Estimated by a model fitted to DFT

{"formula": "tetragonal Ca₄Sb₂O(001) on a cubic PbSe(110) substrate", "xc": "ML-estimated r2SCAN+rVV10", "work of separation (WoS) [J m⁻²]": 0.58}